Neural-network predictions.

We ran ML-r2SCAN+rVV10 with HSE06 band edges on the cubic SrF2(110)/tetragonal AlInAs2(112) [zincblende (110)] interface and found that its valence band offset (SrF2 relative to AlInAs2) is -5.77 eV.
When the ferroelectric orthorhombic ZrO2(100)/orthorhombic InS(010) interface, coincidence cell 2 is calculated with ML-r2SCAN+rVV10 with HSE06 band edges, the valence band offset (ZrO2 relative to InS) is -2.67 eV.
When the monoclinic Sc2Si2O7(010)/monoclinic Ga2O3(100) interface is calculated with ML-r2SCAN+rVV10 with HSE06 band edges, the valence band offset (Sc2Si2O7 relative to Ga2O3) is 0.16 eV.
We ran ML-r2SCAN+rVV10 with HSE06 band edges on the tetragonal BaTiO3(100)/orthorhombic RuGa2(111) interface and found that its valence band offset (BaTiO3 relative to RuGa2) is -3.36 eV.
When Fm-3m MgO(100) on F-43m SiC(110), fit 2 is calculated with ML-r2SCAN+rVV10 with HSE06 band edges, the valence band offset (MgO relative to SiC) is -2.19 eV.
When the rhombohedral CsICl2(11-20)/rhombohedral Al2O3(01-12) interface, coincidence cell 2 is calculated with ML-r2SCAN+rVV10 with HSE06 band edges, the valence band offset (CsICl2 relative to Al2O3) is 1.18 eV.
When the orthorhombic Ag2GeS3(100)/cubic Si(111) interface is calculated with ML-r2SCAN+rVV10 with HSE06 band edges, the valence band offset (Ag2GeS3 relative to Si) is -0.51 eV.
When the hexagonal BaAgP(10-10)/cuprite Cu2O(110) interface is calculated with ML-r2SCAN+rVV10 with HSE06 band edges, the valence band offset (BaAgP relative to Cu2O) is 1.12 eV.
We ran ML-r2SCAN+rVV10 with HSE06 band edges on C2/c Nb2O5(100) on Pbcn CaNb2O6(100) and found that its valence band offset (Nb2O5 relative to CaNb2O6) is -0.80 eV.
We ran ML-r2SCAN+rVV10 with HSE06 band edges on the trigonal Hf2N2S(0001)/4H SiC(0001)B interface, coincidence cell 2 and found that its valence band offset (Hf2N2S relative to SiC) is 0.69 eV.
We ran ML-r2SCAN+rVV10 with HSE06 band edges on Pm-3m TlCl(110) on I4/mmm Sr4As2O(101) and found that its valence band offset (TlCl relative to Sr4As2O) is -1.79 eV.
When P-3m1 Cs2PtC2(11-20) on P63/mmc WSe2(0001) is calculated with ML-r2SCAN+rVV10 with HSE06 band edges, the valence band offset (Cs2PtC2 relative to WSe2) is 1.17 eV.
When F-43m TbNiSb(110) on I4/mmm Ba2ZrS4(001) is calculated with ML-r2SCAN+rVV10 with HSE06 band edges (remark: 4f levels left out), the valence band offset (TbNiSb relative to Ba2ZrS4) is 1.94 eV.
When P-4m2 AlInP2(001) [zincblende (100)] on F-43m SiSn(110), fit 2 is calculated with ML-r2SCAN+rVV10 with HSE06 band edges, the valence band offset (AlInP2 relative to SiSn) is -1.03 eV.
We ran ML-r2SCAN+rVV10 with HSE06 band edges on the cubic CaO(100)/tetragonal Na3PaF8(001) interface and found that its valence band offset (CaO relative to Na3PaF8) is 3.57 eV.
When the orthorhombic SrBi2Ta2O9(110)/rhombohedral Sb2Te3(0001) interface is calculated with ML-r2SCAN+rVV10 with HSE06 band edges, the valence band offset (SrBi2Ta2O9 relative to Sb2Te3) is -2.37 eV.
We ran ML-r2SCAN+rVV10 with HSE06 band edges on the rhombohedral Ba2NF(0001)/TiO2(101) [I41/amd] interface and found that its valence band offset (Ba2NF relative to TiO2) is 3.07 eV.
We ran ML-r2SCAN+rVV10 with HSE06 band edges on the brownmillerite-type Ca2Al2O5(010)/β-NaN3(01-12) interface and found that its valence band offset (Ca2Al2O5 relative to NaN3) is 0.34 eV.
When P63/mmc InGaO3(0001) on P63mc CdS(10-10) is calculated with ML-r2SCAN+rVV10 with HSE06 band edges, the valence band offset (InGaO3 relative to CdS) is -1.60 eV.
When the orthorhombic SnS(100)/orthorhombic Mg2SiO4(010) interface is calculated with ML-r2SCAN+rVV10 with HSE06 band edges, the valence band offset (SnS relative to Mg2SiO4) is 3.34 eV.
We ran ML-r2SCAN+rVV10 with HSE06 band edges on Imma Zn2SnO4(101) [spinel (111)] on R-3 CrI3(0001) and found that its valence band offset (Zn2SnO4 relative to CrI3) is 0.00 eV.
When the tetragonal SrS2(001)/monoclinic ZnWO4(110) interface is calculated with ML-r2SCAN+rVV10 with HSE06 band edges, the valence band offset (SrS2 relative to ZnWO4) is 3.15 eV.
We ran ML-r2SCAN+rVV10 with HSE06 band edges on Pm-3m BaZrO3(100) on Cmce Bi2TeO6(010) and found that its valence band offset (BaZrO3 relative to Bi2TeO6) is 0.11 eV.
We ran ML-r2SCAN+rVV10 with HSE06 band edges on the cubic TiNiSn(100)/cubic SrO(100) interface and found that its valence band offset (TiNiSn relative to SrO) is 2.54 eV.